Machine-learning estimates, not calculations

film of cubic YZn(110) on half-Heusler TaRuSb(110)
functional: surrogate r²SCAN+rVV10
remark: this method failed a lab check: work of separation
interface separation energy: 3 J/m²

P-3m1 Ag2F(01-11) on R3m GeTe(11-20)
functional: surrogate r²SCAN+rVV10
remark: this method failed a lab check: work of separation
interface separation energy: 1 J/m²

film of fcc Ni(100) on orthorhombic AlO$_2$H(100)
functional: surrogate r²SCAN+rVV10
remark: this method failed a lab check: work of separation
interface separation energy: 0.7 J/m²

film of β′-TaRu(110) on delafossite PtCoO$_2$(01$\bar{1}$2)
functional: surrogate r²SCAN+rVV10
interface separation energy: 3.9 J/m²

film of tetragonal CoPt(101) on hexagonal TaB$_2$(10$\bar{1}$2)
functional: surrogate r²SCAN+rVV10
interface separation energy: 3.6 J/m²

film of cubic RhSi(110) on tetragonal YSi$_2$(001)
functional: surrogate r²SCAN+rVV10
interface separation energy: 2.3 J/m²

film of tetragonal PdHg(101) on monoclinic As$_2$Te$_3$(001)
functional: surrogate r²SCAN+rVV10
remark: this method failed a lab check: work of separation
interface separation energy: 0.9 J/m²

film of orthorhombic Pd$_2$B(010) on orthorhombic Cu$_3$Ge(100)
functional: surrogate r²SCAN+rVV10
interface separation energy: 2.5 J/m²

film of orthorhombic Pd$_7$Se$_4$(100) on tetragonal CoSn$_2$(101)
functional: surrogate r²SCAN+rVV10
interface separation energy: 2.1 J/m²

Pm-3m PrCd(100) on R-3m NaYS2(10-11)
functional: surrogate r²SCAN+rVV10
remark: this method failed a lab check: work of separation
interface separation energy: 1.3 J/m²

film of CsCl-type NdCd(110) on orthorhombic BaB$_2$Se$_6$(001)
functional: surrogate r²SCAN+rVV10
remark: this method failed a lab check: work of separation
interface separation energy: 1.9 J/m²

film of cubic V$_3$Ge(111) on hexagonal MoS$_2$(0001)
functional: surrogate r²SCAN+rVV10
remark: this method failed a lab check: work of separation
interface separation energy: 1.5 J/m²

film of hexagonal SrP(10$\bar{1}$0) on orthorhombic SrZrO$_3$(001)
functional: surrogate r²SCAN+rVV10
interface separation energy: 1.4 J/m²

film of cubic CoAl$_2$O$_4$(100) on cubic AlP(110)
functional: surrogate r²SCAN+rVV10
interface separation energy: 3 J/m²

film of rhombohedral MoB$_2$(10$\bar{1}$4) on cubic ErSb(100)
functional: surrogate r²SCAN+rVV10
interface separation energy: 1.8 J/m²

film of tetragonal ZrH$_2$(112) on hexagonal Nb$_2$AlC(10$\bar{1}$0)
functional: surrogate r²SCAN+rVV10
interface separation energy: 1.7 J/m²

film of tetragonal AgYTe$_2$(001) on sillenite Bi$_{12}$GeO$_{20}$(100)
functional: surrogate r²SCAN+rVV10
interface separation energy: 0.6 J/m²

film of cubic Ba$_3$SnO(100) on orthorhombic HfSi$_2$(010)
functional: surrogate r²SCAN+rVV10
interface separation energy: 1.6 J/m²

film of hexagonal C(0001) on α2-Ti$_3$Al(0001)
functional: surrogate r²SCAN+rVV10
interface separation energy: 1.4 J/m²

film of hexagonal La(0001) on palmierite-type Ba$_3$P$_2$O$_8$(0001)
functional: surrogate r²SCAN+rVV10
remark: this method failed a lab check: work of separation
interface separation energy: 0.6 J/m²

film of fcc Ac(111) on monoclinic TaAs$_2$(10$\bar{1}$)
functional: surrogate r²SCAN+rVV10
interface separation energy: 2.5 J/m²

film of MoSi2-type TaNi$_2$(001) on α-Pa(101)
functional: surrogate r²SCAN+rVV10
interface separation energy: 4.8 J/m²

film of fluorite-type PrH$_2$(111) on fcc Pt(100)
functional: surrogate r²SCAN+rVV10
interface separation energy: 3.8 J/m²

I41/a CaMoO4(001) on R-3c Ga2O3(01-12)
functional: surrogate r²SCAN+rVV10
interface separation energy: 1.6 J/m²